About these data: all values are estimated by a machine-learned model of the named method and are neither calculated nor measured. Some random noise has been added.

Question: For SiGe, ordered as zinc blende (the real alloy is random) with vanadium at a site normally held by Si sitting right next to a single Li interstitial, what is the neutral-state binding energy in ML-HSE06? Answer: 0.7 eV.
Result for the Pt(111)/RuO2(100) (rutile structure) interface with F at a coverage of 2/3 ML (remark: this method has passed no lab check, and failed one on pairs that react), ML-r2SCAN+rVV10 level, relaxed adhesion energy (work per area to split the interface, minimized over which surface keeps the impurity): 1.67 J/m².
Next is an interstitial Nb atom at the interface of Si(001) with an overlayer of amorphous Ta0.6Si0.4O2.3 (remark: an idealized interface; a learned potential made the glass), where ML-r2SCAN puts the segregation energy (negative when the best interface site is more stable than a site inside the semiconductor) at -0.02 eV.
Evaluating the energy of segregation (dopant at the optimal interface site minus dopant in the semiconductor) for the Mg-on-Si substitution at the interface of Si(111) with an overlayer of HfNi2Si2 (remark: an idealized interface) with ML-r2SCAN gives -2.6 eV.
The dopant segregation energy (best interface site relative to the semiconductor interior, negative if the interface is preferred) that ML-r2SCAN assigns to the VGe2/SiGe(001) heterointerface hosting an interstitial Cl atom (remark: an idealized interface) is -3.40 eV.
If you need the defect-defect binding energy for the nearest-neighbour pair of the Ru-on-Zn substitution and an interstitial B atom in wurtzite ZnO (remark: all defects neutral), ML-HSE06 gives about 2.1 eV.
For La2O3(0001) (A-type sesquioxide structure) coated with Rh(001), with a sheet density of 5.6e14 H atoms per cm² at the boundary (remark: not checked against measurements), the ML-r2SCAN interfacial work of separation (both surfaces relaxed, impurity retained by the one that binds it more strongly) is 0.8 J/m2.
Next is the Sn(100)/HfN(001) (rock salt structure) interface after the addition of 0.58 ML of Cl (remark: not checked against measurements), where ML-r2SCAN puts the interfacial work of separation (both surfaces relaxed, impurity retained by the one that binds it more strongly) at about 0.2 J/m².
At the ML-r2SCAN level, the work of separation (relaxed separated slabs minus the joined interface, per unit area, with the impurity on its preferred side) for the Pd(001)/baddeleyite-type HfO2(111) stack with an amount of H equivalent to 0.83 ML between the layers (remark: not checked against measurements) is 0.5 J/m2.
Next is the first-neighbour pair formed by H substituting for O and the Ta interstitial in litharge-type SnO, where ML-HSE06 puts the neutral-pair binding energy (positive when the pair is more stable than its separate neutral parts) at 0.04 eV.
In ML-HSE06, the association energy (energy released on pairing, with all species neutral) associated with an extra W atom between lattice sites and an interstitial F atom in adjacent positions in the ZnTe (F-43m) lattice is about 1.5 eV.
Estimated relaxed work of separation (impurity left on the energetically preferred surface) for a film of Mo(110) on LaAlO3(10-10) (rhombohedral perovskite structure) with 2.9 atoms/nm² of Si at the interface (remark: this method failed a lab check: a work of adhesion's change between two substrates) (ML-r2SCAN+rVV10): 1.33 J/m².
We report the ML-r2SCAN+rVV10 work of adhesion (energy per area to part the interface into relaxed surfaces, leaving the impurity where the energy is lower) for Au(001) on MnP-type IrSi(011) with Ti at 7.7 atoms per nm² trapped beneath the film (remark: this method has passed no lab check, and failed one on pairs that react) as about 3.9 J/m2.
What does ML-r2SCAN give for the work of separation of AlF3(01-12) (rhombohedral trifluoride structure) covered first with 6.2 atoms/nm² of S and then with Sn(100) (remark: not checked against measurements)? 0.23 J/m².
The ML-r2SCAN relaxed work of separation for Sn(100) on SrO(110) (rock salt structure) with a sheet density of 3.6e14 B atoms per cm² where the two meet (remark: not checked against measurements) is 0.94 J/m².
We consider the nearest-neighbour pair of an extra Ni atom between lattice sites and C at a site normally held by Ge in rutile GeO2, for which the ML-HSE06 neutral-state binding energy is 3.3 eV.
For a system consisting of the nearest-neighbour configuration of substitutional Pd on the Ce site and an interstitial N atom in CeO2 (Fm-3m), the ML-HSE06 pairing energy (isolated neutral defects minus neutral pair, positive if bound) is 1.55 eV.
